Estimates for ideal, clean interfaces

Formula; Method; Work of separation [J m-2]
Ir(110) covered by Pd3Te2(010); surrogate r2SCAN+rVV10; 3.6